Within ML-r2SCAN, AlCu4Si (space group Fd-3m) is found to have a characteristic Debye temperature Θ of 421 K. Within ML-r2SCAN, Ni4NbB2 (space group Cmmm) is found to have a characteristic Debye temperature Θ of 607 K. Within ML-r2SCAN, YMnRuC2 (space group I-4m2) is found to have a characteristic Debye temperature Θ of 419 K. Within ML-r2SCAN, Zn2InTi (space group Cmcm) is found to have a characteristic Debye temperature Θ of 355 K. Within ML-r2SCAN, Sn6Rh6Ba (space group Immm) is found to have a characteristic Debye temperature Θ of 330 K. Within ML-r2SCAN+rVV10, SrSb2O4 (space group C2/m) is found to have a characteristic Debye temperature Θ of 229 K. Within ML-r2SCAN, Co8Nb3Hf (space group R3m) is found to have a characteristic Debye temperature Θ of 421 K. GaCuLaSrO5 (space group Cc) was studied in ML-r2SCAN, where its characteristic Debye temperature Θ equals 425 K. Fe2In6Zn (space group Fmmm) was studied in ML-r2SCAN, where its characteristic Debye temperature Θ equals 215 K. Within ML-r2SCAN, FeGa2 (space group Pnma) is found to have a characteristic Debye temperature Θ of 388 K. Ni7CrTa2Hf (space group P2/m) was studied in ML-r2SCAN, where its characteristic Debye temperature Θ equals 386 K. Within ML-r2SCAN, SnAgTm (space group P-62m) is found to have a characteristic Debye temperature Θ of 254 K. Within ML-r2SCAN, Sr3TbAg8Au4 (space group R3) is found to have a characteristic Debye temperature Θ of 171 K. TaOs2Si (space group Fm-3m) was studied in ML-r2SCAN, where its characteristic Debye temperature Θ equals 325 K. Within ML-r2SCAN, Sn4Tc2Co3Fe10Ge6 (space group P-4m2) is found to have a characteristic Debye temperature Θ of 370 K. Within ML-r2SCAN, Er2CrCo4Si6Ni2 (space group I4/m) is found to have a characteristic Debye temperature Θ of 503 K. Within ML-r2SCAN, Hf3Mn8Al (space group P3m1) is found to have a characteristic Debye temperature Θ of 388 K. Within ML-r2SCAN, Ca2YZr7Te6P7 (space group P21/c) is found to have a characteristic Debye temperature Θ of 319 K. Au2YSb2 (space group P-3m1) was studied in ML-r2SCAN, where its characteristic Debye temperature Θ equals 154 K. Ru2ZrSb (space group I4mm) was studied in ML-r2SCAN, where its characteristic Debye temperature Θ equals 368 K. Within ML-r2SCAN, Th6K7F31 (space group R3) is found to have a characteristic Debye temperature Θ of 296 K. Y2Te2O7 (space group Fd-3m) was studied in ML-r2SCAN+U, where its characteristic Debye temperature Θ equals 486 K. Within ML-r2SCAN, Pd8Ir3Sc3Sr2 (space group P-31m) is found to have a characteristic Debye temperature Θ of 265 K. Within ML-r2SCAN, TaPdO3 (space group Imma) is found to have a characteristic Debye temperature Θ of 360 K.